compound & symmetry & system & functional & remark & result \\
\hline
Ti0.7N0.3O1.85 deposited on GaN & - & - & ML-r2SCAN with hybrid band edges & a learned potential made the glass; this method failed a lab check & E_c(insulator) - E_c(semiconductor) 0.66 eV \\
Cmc21 MoP2(010) on P63/m Nb3Te4(10-10) & - & - & ML-r2SCAN+rVV10 & this method failed a lab check & work of interfacial separation 1.24 J/m^2 \\
(111)-oriented L12 Co3W surface & - & - & an ML model of the study of adsorption in HSE06+D4 (starting from r2SCAN+rVV10's structures) & - & energy change on hydrogen adsorption using the HSE06 hybrid functional with Grimme's D4 dispersion -1.02 eV \\
crystalline Sn/HfSiO4 interface & - & - & ML-DFT (r2SCAN) & a learned potential made the glass & unrelaxed W_ad 0.26 J/m^2 \\
(100)-oriented tetragonal O4PuY surface & P4/mmm, No. 123 & from the bulk band edges & ML-DFT (r2SCAN) & - & ionization potential 5.50 eV \\
hexagonal Al4B6Ba3FK3Na2O20 & P-62c, No. 190 & - & ML-DFT (r2SCAN) & - & valence-band hole effective mass 6.6 mₑ \\
(120)-oriented orthorhombic CaGe3Mg2N6 surface & Pna21, No. 33 & - & an ML model of the study of adsorption in HSE06 (starting from r2SCAN+rVV10's structures) & - & S adsorption energy (HSE06) -1.09 eV \\
ZnO-GeO2-WO3-SiO2 glass (16 mol% GeO2, 12 mol% WO3 and 6 mol% SiO2, balance ZnO) & - & - & ML-r2SCAN+rVV10 & a learned potential made the glass & formation energy -1.85 eV atom⁻¹ \\
Lu2ZnS4 & Fd-3m & - & ML-DFT (r2SCAN) & - & compression modulus 76 GPa \\
LaSe/Si(100), with Zn segregated at the interface & - & - & ML-r2SCAN with HSE06 band edges & this method failed a lab check & electron barrier height 0.50 eV \\
Gd4NiTe3 & P1 & (111) surface & ML-r2SCAN+rVV10 & - & work function Φ 3.19 eV \\
cubic CoHfNiTi & F-43m, No. 216 & - & ML-DFT (r2SCAN) & - & enthalpy of formation -0.33 eV atom⁻¹ \\